Predictions of a model fitted to DFT for known or invented materials.

With ML-r²SCAN with HSE06 band edges, we obtain for zirconium incorporated on the neodymium sublattice (Zr_Nd) in NdOF (P4/nmm) (remark: further charges may be stable; 4f levels left out) a donor level (0/+1) above Ev of 4.92 eV.
Calculations on Se on Ga's site in Ga4Se3S (P63mc) with ML-r²SCAN+rVV10 with HSE06 band edges (remark: further charges may be stable) yield an acceptor level (−1/0) above Ev of 0.54 eV.